Rough figures, taken from calculations and perturbed at random

sapphire (Al2O3), complex of Ge substituting for Al and the Al monovacancy at nearest-neighbour separation
functional: approximate HSE06
remark: Ge_Al–v_Al(+2) can rearrange into a lower defect; the host may rearrange around Ge_Al–v_Al(+2); Ge_Al–v_Al can rearrange into a lower defect; the host may rearrange around v_Al(+1); v_Al can rearrange into a lower defect
energy gain upon Ge_Al(+1) + v_Al(+1) → Ge_Al–v_Al(+2): 0.26 eV

HfZrO4 in Pc, La_Hf-Si_Hf pair, an ordered alloy
functional: approximate HSE06
remark: some electrons of La_Hf–Si_Hf(-3) may be the host's own; some electrons of Si_Hf(-2) may be the host's own
binding energy (positive if they attract) (La_Hf(-1) + Si_Hf(-2) → La_Hf–Si_Hf(-3)): 0.25 eV

diamond cubic Si in Fd-3m, Bi on the Si site paired with an O interstitial
functional: approximate HSE06
binding energy (positive if they attract) (Fermi level at the valence band's top): 0.21 eV

monoclinic ZrO2, nearest-neighbor pair of titanium on the zirconium site and hafnium on the zirconium site
functional: approximate HSE06
binding energy (attraction positive) for Hf_Zr(0) + Ti_Zr(-2) → Hf_Zr–Ti_Zr(-2): -0.31 eV